- Hf6Cr16InCu (space group P4/nmm, tetragonal): ML-DFT (r2SCAN) shear modulus 70 GPa
- 65Al2O3–35Ta2O5 glass (mol%): ML-hybrid DFT (HSE06) (remark: a learned potential made the glass) estimated gap with tail states 4.99 eV